* In₂K₃I₅ [No. 12]: ML-r2SCAN+rVV10 shifted to the HSE06 gap Abbe number 10
* PuBaNa₂O₆ [No. 225]: ML-r2SCAN shifted to the HSE06 gap Abbe number 12
* YKSiS₄ [No. 4]: ML-r2SCAN+rVV10 shifted to the HSE06 gap Abbe number 21
* C₈H₆N₂O₅Fe [No. 2]: ML-r2SCAN+rVV10 shifted to the HSE06 gap Abbe number 17
* ordered AcMo₀.₅W₀.₅ClO₄ [No. 12]: ML-r2SCAN shifted to the HSE06 gap Abbe number 28
* ordered Rb₂Ge₀.₅Si₀.₅O₃ [No. 8]: ML-r2SCAN shifted to the HSE06 gap Abbe number 55
* BeCs₃Cl₅ [No. 140]: ML-r2SCAN+rVV10 shifted to the HSE06 gap Abbe number 53
* C8H16PbN4O9S2 [P-1]: ML-r2SCAN+rVV10 shifted to the HSE06 gap Abbe number 27
* NiCaAs₂O₇ [No. 14]: ML-r2SCAN+U shifted to the HSE06 gap Abbe number 45
* Sn₂Ni₁₂Cr₃HfH₂₁O₂₈ [No. 2]: ML-r2SCAN+rVV10 shifted to the HSE06 gap Abbe number 29
* C₈H₂₂I₆N₂Pb [No. 167]: ML-r2SCAN+rVV10 shifted to the HSE06 gap Abbe number 9
* C₆H₁₂BO₄Cl₂F [No. 2]: ML-r2SCAN+rVV10 shifted to the HSE06 gap Abbe number 63
* Li3IBr2 [Imm2]: ML-r2SCAN+rVV10 shifted to the HSE06 gap Abbe number 34
* GeMn2F6 [P42/mnm]: ML-r2SCAN+U shifted to the HSE06 gap Abbe number 36
* Ac₄O₂Se₃F₂ [No. 164]: ML-r2SCAN shifted to the HSE06 gap Abbe number 18
* ReZrRbN₄ [No. 11]: ML-r2SCAN shifted to the HSE06 gap Abbe number 10
* Ba2PbNpO6 [C2/m]: ML-r2SCAN shifted to the HSE06 gap Abbe number 18
* ZnV2O6 [Amm2]: ML-r2SCAN+U shifted to the HSE06 gap Abbe number 19
* Sm₃CsO₅ [No. 19]: ML-r2SCAN shifted to the HSE06 gap Abbe number 39
* Sr34AsI17N15Cl3 [R-3m]: ML-r2SCAN shifted to the HSE06 gap Abbe number 10
* HfCs₃F₇ [No. 8]: ML-r2SCAN shifted to the HSE06 gap Abbe number 87
* C₁₃H₁₆La₂O₂ [No. 9]: ML-r2SCAN+rVV10 shifted to the HSE06 gap Abbe number 22
* P3H31C12Cl3F11 [P-1]: ML-r2SCAN+rVV10 shifted to the HSE06 gap Abbe number 66
* ZrMgO₃ [No. 167]: ML-r2SCAN shifted to the HSE06 gap Abbe number 40
* Rb₃CuNO₃Cl₄ [No. 62]: ML-r2SCAN+U shifted to the HSE06 gap Abbe number 33
* UAg₂Ba₂S₅ [No. 12]: ML-r2SCAN+rVV10 shifted to the HSE06 gap Abbe number 13
* C10H9ClAsN2O5 [C2/m]: ML-r2SCAN+rVV10 shifted to the HSE06 gap Abbe number 17
* Tl₆Pm₃I₁₀Cl₅ [No. 12]: ML-r2SCAN+rVV10 shifted to the HSE06 gap Abbe number 15
* Mo₂YAgO₈ [No. 164]: ML-r2SCAN shifted to the HSE06 gap Abbe number 28
* Ta₂CaCsO₆F [No. 74]: ML-r2SCAN shifted to the HSE06 gap Abbe number 36
* RbSc2I7 [Cmmm]: ML-r2SCAN+rVV10 shifted to the HSE06 gap Abbe number 9
* Tl₃SeCl₇ [No. 43]: ML-r2SCAN shifted to the HSE06 gap + spin-orbit coupling Abbe number 9